Machine-learning estimates, not calculations

[ML-estimated r2SCAN+rVV10] cubic ZnS(111)A/rhombohedral KErS2(0001): work of separation (WoS) = 0.37 J m⁻²
[ML-estimated r2SCAN+rVV10] cubic Au(100)/tetragonal Ba2ZrO4(110) (remark: this method failed a lab check: work of separation): work of separation (WoS) = 0.94 J m⁻²
[ML-estimated r2SCAN+rVV10] cubic Ta3Al2C(100)/rhombohedral GaF3(01-12) (remark: this method failed a lab check: work of separation): work of separation (WoS) = 1.8 J m⁻²
[ML-estimated r2SCAN+rVV10] tetragonal NbRu(101)/hexagonal Ti3Al(10-10): work of separation (WoS) = 4.36 J m⁻²
[ML-estimated r2SCAN+rVV10] P-3m1 CaMg2Bi2(0001) on R-3m UO2F2(0001): work of separation (WoS) = 0.78 J m⁻²
[ML-estimated r2SCAN+rVV10] hexagonal GdInO3(10-10)/orthorhombic Ba2PdF6(100): work of separation (WoS) = 1.7 J m⁻²
[ML-estimated r2SCAN+rVV10] tetragonal Cu2HgSiTe4(001)/cubic ScPtSb(100): work of separation (WoS) = 1.19 J m⁻²
[ML-estimated r2SCAN+rVV10] hexagonal TaSi2(0001)/tetragonal MoO2(100): work of separation (WoS) = 2.05 J m⁻²
[ML-estimated r2SCAN+rVV10] cubic HoHg(111)/cubic LaB6(111): work of separation (WoS) = 2.06 J m⁻²
[ML-estimated r2SCAN+rVV10] film of Ni(111) on Ti-terminated Ti2SC(0001) (211 MAX structure) (remark: this method has passed no lab check, and failed one on pairs that react): interfacial cleavage energy = 5.15 J m⁻²
[ML-estimated r2SCAN+rVV10] trigonal Sc2C(01-11)/cubic VN(100): work of separation (WoS) = 2.4 J m⁻²
[ML-estimated r2SCAN+rVV10] P63/mmc MnAs(10-10) on Pm-3m ScRh3(100): work of separation (WoS) = 3.25 J m⁻²
[ML-estimated r2SCAN+rVV10] tetragonal CuAl2(101)/hexagonal Li3N(11-20) (remark: this method failed a lab check: work of separation): work of separation (WoS) = 2.27 J m⁻²
[ML-estimated r2SCAN+rVV10] tetragonal LaOF(100)/rhombohedral AlF3(10-14): work of separation (WoS) = 0.84 J m⁻²
[ML-estimated r2SCAN+rVV10] hexagonal WC(10-11)/tetragonal TiH2(101): work of separation (WoS) = 3.73 J m⁻²
[ML-estimated r2SCAN+rVV10] R-3m PtCoO2(01-12) on Fm-3m PrH2(110): work of separation (WoS) = 2.34 J m⁻²
[ML-estimated r2SCAN+rVV10] Pm-3m RuAl(111) on Pnma Pt3Ge2(001): work of separation (WoS) = 3.38 J m⁻²
[ML-estimated r2SCAN+rVV10] cubic ZrMo2(100)/monoclinic ZrTe3(001): work of separation (WoS) = 2.51 J m⁻²
[ML-estimated r2SCAN+rVV10] Cmcm Zr3AlN(001) on Pmmn Ag3Sn(001): work of separation (WoS) = 2.28 J m⁻²
[ML-estimated r2SCAN+rVV10] monoclinic V2O5(001)/trigonal Hf2N2S(0001): work of separation (WoS) = 0.79 J m⁻²
[ML-estimated r2SCAN+rVV10] orthorhombic SrN6(011)/cubic KI(110): work of separation (WoS) = 0.24 J m⁻²
[ML-estimated r2SCAN+rVV10] orthorhombic YSi(010)/cubic SrTiO3(110) (remark: this method failed a lab check: work of separation): work of separation (WoS) = 1.44 J m⁻²
[ML-estimated r2SCAN+rVV10] cubic TmTl(100)/trigonal MgAl2C2(10-11) (remark: this method failed a lab check: work of separation): work of separation (WoS) = 1.97 J m⁻²
[ML-estimated r2SCAN+rVV10] hexagonal Sc5Si3(10-10)/trigonal PtSe2(0001): work of separation (WoS) = 1.91 J m⁻²
[ML-estimated r2SCAN+rVV10] tetragonal Mo2B(211)/cubic NiMnSb(100): work of separation (WoS) = 3.68 J m⁻²
[ML-estimated r2SCAN+rVV10] tetragonal CuGaSe2(110)/orthorhombic RuGa2(010): work of separation (WoS) = 1.34 J m⁻²
[ML-estimated r2SCAN+rVV10] Tl(0001) on PbO(001) (litharge structure) (remark: this method failed a lab check: a work of adhesion's change between two substrates): interfacial cleavage energy = 0.39 J m⁻²
[ML-estimated r2SCAN+rVV10] cubic ScSb(100)/cubic AcH2(111): work of separation (WoS) = 1.21 J m⁻²
[ML-estimated r2SCAN+rVV10] rhombohedral PdCoO2(01-12)/hexagonal SrP(10-10) (remark: this method failed a lab check: work of separation): work of separation (WoS) = 1.79 J m⁻²
[ML-estimated r2SCAN+rVV10] orthorhombic CoB(110)/trigonal Er2O2Se(01-11) (remark: this method failed a lab check: work of separation): work of separation (WoS) = 1.66 J m⁻²
[ML-estimated r2SCAN+rVV10] cubic Ir(111)/rhombohedral AlF3(0001) (remark: this method failed a lab check: work of separation): work of separation (WoS) = 0.47 J m⁻²
[ML-estimated r2SCAN+rVV10] P6/mmm MgB2(10-10) on P-3m1 MgI2(0001) (remark: this method failed a lab check: work of separation): work of separation (WoS) = 0.36 J m⁻²